Surrogate-model predictions

Within ML-r2SCAN+rVV10, orthorhombic PtF$_4$(110) on top of α-SnWO$_4$(010) is found to have a work of separation (WoS) of 0.9 J/m2.
Pnma AlO2H(100) on R-3c TeO3(11-20) was studied in ML-r2SCAN+rVV10, where its work of separation (WoS) equals 2 J/m2.
NaTl-type LiGa(110) on top of cubic V$_3$Si(100) was studied in ML-r2SCAN+rVV10, where its work of separation (WoS) equals 2.5 J/m2.
Within ML-r2SCAN+rVV10, Ce(111) on Ta-ended TaB2(0001) (aluminium diboride structure) (remark: this method has passed no lab check, and failed one on pairs that react) is found to have an interfacial cleavage energy of 3.6 J/m2.
Within ML-r2SCAN+rVV10, tetragonal TaAs(103) on top of orthorhombic YGe$_3$(001) is found to have a work of separation (WoS) of 1.7 J/m2.
Within ML-r2SCAN+rVV10, tetragonal TiAlN$_2$(001) [rock salt (100)] on top of cubic CoSi(100) is found to have a work of separation (WoS) of 2.5 J/m2.
cubic SrTl(100) on top of tetragonal CdAs$_2$(100) was studied in ML-r2SCAN+rVV10 (remark: this method failed a lab check: work of separation), where its work of separation (WoS) equals 1.6 J/m2.
Within ML-r2SCAN+rVV10, Pm-3m LaCd(110) on Fm-3m Ag(110) is found to have a work of separation (WoS) of 2 J/m2.
Within ML-r2SCAN+rVV10, Fm-3m Ni(111) on R-3m Ti8C5(01-12) is found to have a work of separation (WoS) of 3.9 J/m2.
Within ML-r2SCAN+rVV10, rhombohedral LaCuO$_3$(01$\bar{1}$2) on top of orthorhombic Sb$_2$S$_3$(100) (remark: this method failed a lab check: work of separation) is found to have a work of separation (WoS) of 0.8 J/m2.
Within ML-r2SCAN+rVV10, tetragonal ZrS(001) on top of tetragonal Cu$_2$CdGeSe$_4$(001) (remark: this method failed a lab check: work of separation) is found to have a work of separation (WoS) of 0.4 J/m2.
Within ML-r2SCAN+rVV10, tetragonal FePt(100) on top of cubic HoTl(100) is found to have a work of separation (WoS) of 4.4 J/m2.
Within ML-r2SCAN+rVV10, cubic Laves phase YPt$_2$(111) on top of cubic CdTe(100) (remark: this method failed a lab check: work of separation) is found to have a work of separation (WoS) of 2 J/m2.
Within ML-r2SCAN+rVV10, Pm-3m BaMoO3(110) on Cmcm TiSi2(021) is found to have a work of separation (WoS) of 1.4 J/m2.
hexagonal ZrB$_2$(10$\bar{1}$1) on top of monoclinic MgWO$_4$(010) was studied in ML-r2SCAN+rVV10 (remark: this method failed a lab check: work of separation), where its work of separation (WoS) equals 1 J/m2.
orthorhombic Zr$_2$Se(110) on top of tetragonal Hf$_3$Si$_2$(110) was studied in ML-r2SCAN+rVV10, where its work of separation (WoS) equals 3.9 J/m2.
Within ML-r2SCAN+rVV10, Cmc21 Rb2Se3(010) on Fd-3m Si(100) is found to have a work of separation (WoS) of 0.8 J/m2.
the MgAl$_2$O$_4$(001)/Ca(001) interface was studied in ML-r2SCAN+rVV10 (remark: this method failed a lab check: a work of adhesion's change between two substrates), where its interfacial cleavage energy equals 0.6 J/m2.
hexagonal Mg(0001) on top of orthorhombic PdSi(111) was studied in ML-r2SCAN+rVV10, where its work of separation (WoS) equals 2.1 J/m2.
Within ML-r2SCAN+rVV10, antiperovskite Ti$_3$AlC(100) on top of hexagonal Ho(10$\bar{1}$0) is found to have a work of separation (WoS) of 2.7 J/m2.
Within ML-r2SCAN+rVV10, cubic CsAu(100) on top of cubic TiNiSn(100) is found to have a work of separation (WoS) of 1.3 J/m2.
Within ML-r2SCAN+rVV10, AlB2-type YSi$_2$(11$\bar{2}$0) on top of orthorhombic Rb$_2$Se$_3$(110) (remark: this method failed a lab check: work of separation) is found to have a work of separation (WoS) of 0.6 J/m2.
tetragonal MoO$_2$(100) on top of orthorhombic Pd$_3$Te$_2$(110) was studied in ML-r2SCAN+rVV10, where its work of separation (WoS) equals 0.6 J/m2.
Pnma TiB(210) on Im-3m V(100) was studied in ML-r2SCAN+rVV10, where its work of separation (WoS) equals 4.2 J/m2.